Learned estimates of DFT results (not simulated directly):

Calculations on Ca3AlN3 (P63/m) with ML-r²SCAN yield a vibrational free energy at 100 K of 62.1 meV per atom.
Calculations on the cesium zinc phosphide Cs4ZnP2 (R-3m) with ML-r²SCAN+rVV10 yield a vibrational free energy at 100 K of 5.9 meV per atom.
With ML-r²SCAN, we obtain for the gadolinium gallium oxide Gd3GaO6 (Cmc2_1) a vibrational free energy at 100 K of 56.3 meV per atom.
With ML-r²SCAN, we obtain for Sc2CoAl8 intermetallic (P4/mmm) a vibrational free energy at 100 K of 46.1 meV per atom.
Calculations on K-dawsonite (KAl(CO3)(OH)2) with ML-r²SCAN yield a vibrational free energy at 100 K of 139.5 meV per atom.
Calculations on SnBa2SiAs (P2_1/m) with ML-r²SCAN+rVV10 yield a vibrational free energy at 100 K of 14.6 meV per atom.
With ML-r²SCAN+U, we obtain for the lanthanum strontium oxide La2Sr2O5 (C2/c) a vibrational free energy at 100 K of 40.1 meV per atom.
With ML-r²SCAN, we obtain for Y2MgSiAg2Se4S4 (P-1) a vibrational free energy at 100 K of 27.2 meV per atom.
Calculations on BaSc2F8 (P4/mmm) with ML-r²SCAN yield a vibrational free energy at 100 K of 47.4 meV per atom.
With ML-r²SCAN+U, we obtain for the magnesium titanium fluoride MgTiF5 (C2/c) a vibrational free energy at 100 K of 54.4 meV per atom.
With ML-r²SCAN, we obtain for Mg2Ir5AgSi2 (P4/mbm) a vibrational free energy at 100 K of 32.1 meV per atom.
With ML-r²SCAN, we obtain for TaIr3 intermetallic (P312) a vibrational free energy at 100 K of 23.9 meV per atom.
With ML-r²SCAN, we obtain for Cr2Mg3SO3 (I4/mmm) a vibrational free energy at 100 K of 57.4 meV per atom.
Calculations on PdCs2SeS (Imm2) with ML-r²SCAN+rVV10 yield a vibrational free energy at 100 K of 13.4 meV per atom.
With ML-r²SCAN, we obtain for NaGaSe2O6 (I-42d) a vibrational free energy at 100 K of 64.5 meV per atom.
Calculations on Pb4TiZr3Sr2O16 (Pnnm) with ML-r²SCAN yield a vibrational free energy at 100 K of 51.5 meV per atom.
Calculations on Br3AuTe2 (R-3c) with ML-r²SCAN+rVV10 yield a vibrational free energy at 100 K of 7.0 meV per atom.
Calculations on Ni2DyRu intermetallic (Fm-3m) with ML-r²SCAN yield a vibrational free energy at 100 K of 21.4 meV per atom.
Calculations on Sr4SeO3 (P4/mmm) with ML-r²SCAN+rVV10 yield a vibrational free energy at 100 K of 33.5 meV per atom.
With ML-r²SCAN+U, we obtain for the titanium chromium sulfide Ti2CrS4 (Fdd2) a vibrational free energy at 100 K of 43.3 meV per atom.
With ML-r²SCAN+rVV10, we obtain for SnSi3S4 (Pm) a vibrational free energy at 100 K of 41.1 meV per atom.
With ML-r²SCAN+rVV10, we obtain for the barium strontium sulfide Ba3SrS4 (Cmmm) a vibrational free energy at 100 K of 20.0 meV per atom.
Calculations on the cesium mercury iodide Cs4HgI6 (P4/mnc) with ML-r²SCAN+rVV10 yield a vibrational free energy at 100 K of -4.0 meV per atom.
Calculations on the tungsten platinum nitride W3Pt3N (Fd-3m) with ML-r²SCAN yield a vibrational free energy at 100 K of 30.2 meV per atom.
With ML-r²SCAN, we obtain for Ti4Mg2O9F2 (C2/m) a vibrational free energy at 100 K of 70.9 meV per atom.
With ML-r²SCAN, we obtain for Ni4PtIn (F-43m) a vibrational free energy at 100 K of 26.6 meV per atom.
Calculations on the zinc bismuth rhodium oxide ZnBiRhO4 (Imma) with ML-r²SCAN+U yield a vibrational free energy at 100 K of 56.5 meV per atom.
With ML-r²SCAN, we obtain for Ti2Al5V9W4 (P4/mbm) a vibrational free energy at 100 K of 39.8 meV per atom.
Calculations on BaInBF6 (P1) with ML-r²SCAN+rVV10 yield a vibrational free energy at 100 K of 54.7 meV per atom.
With ML-r²SCAN+U, we obtain for Ba4Mn3O10B (Amm2) a vibrational free energy at 100 K of 59.4 meV per atom.
With ML-r²SCAN, we obtain for Pt2Ag4Sc3LaO12 (C2/m) a vibrational free energy at 100 K of 57.2 meV per atom.
With ML-r²SCAN+rVV10, we obtain for Cd4BeZr2Sr6Se15 (P-1) a vibrational free energy at 100 K of 18.2 meV per atom.